Values estimated by a neural network for known or invented materials (not simulated directly):

## Si0.03125Ge0.96875/In0.9375Al0.0625As0.6875Sb0.3125 on GaAs(001)
ML-HSE06+SOC results
remark: this method failed a lab check
hole barrier from the first layer into the second: -0.18 eV

## Li4InSn3Te8(01-12) surface (R-3m)
ML-DFT (r2SCAN) results
work function: 4.83 eV

## amorphous Pr0.9Hf0.1O1.55/4H-SiC heterojunction
ML-r2SCAN with hybrid band edges results
remark: a learned potential made the glass; this method failed a lab check; 4f levels left out
electron barrier: -0.08 eV

## BaWTeO5F2 (P21/c), S on F's site, in the growth that favours it most
ML-r2SCAN with HSE06 band edges results
remark: further charges may be stable
formation energy with Fermi level in mid gap: 2.89 eV

## Co-Y-B glass (15 at.% Y and 12 at.% B, balance Co)
ML-DFT (r2SCAN) results
remark: a learned potential made the glass
density: 7.38 g/cm³

## amorphous indium tin gallium germanium oxide (Sn/(In+Sn+Ga+Ge) = 0.29, Ga/(In+Sn+Ga+Ge) = 0.07, Ge/(In+Sn+Ga+Ge) = 0.04)
ML-r2SCAN+rVV10 results
remark: a learned potential made the glass
density: 6.62 g/cm³

## BaGa3O6 (P-1), interstitial H
ML-r2SCAN with HSE06 band edges results
remark: further charges may be stable
transition level above valence band (+1/0): 2.79 eV

## Ir/ZnO(000-1) stack
ML-r2SCAN with HSE06 band edges results
remark: this method failed a lab check
electron barrier: 0.10 eV